compound, symmetry, case, theory, remark, result
Mg5PtSr, P4/mmm, -, ML-r²SCAN, -, elastic shear modulus 23.0 GPa
Sr₂ZnAsP(130) surface, "Cmc2₁, orthorhombic", from the bulk band edges, ML-r2SCAN+rVV10, -, ionization energy 3.13 eV
La₂Pt, "I4/mmm, tetragonal", -, "ML-r2SCAN, quasi-harmonic to first order", -, r²SCAN orientation-averaged coefficient of linear thermal expansion at 300 K 11.1 ppm/K
Ba₆CaZr(GaO₃)₆, "R3̄, rhombohedral", -, ML-r²SCAN, without LO-TO splitting, ω_max(Γ) 795 1/cm
Zr₅S₄(110) surface, "I4/m, tetragonal", -, ML-r²SCAN, -, WF 3.31 eV
Ca₄GeS₅(530) surface, "I4, tetragonal", -, ML-r²SCAN, -, E_surf 0.47 J/m2
Sr₂Ac₂O₅, "P3̄m1, trigonal", -, ML-r²SCAN, -, predicted VBM–CBM gap 3.63 eV
Ba₄Eu₃Sn₉Pb₈O₃₆, "C2/m, monoclinic", -, ML-r²SCAN, -, formation energy -2.06 eV per atom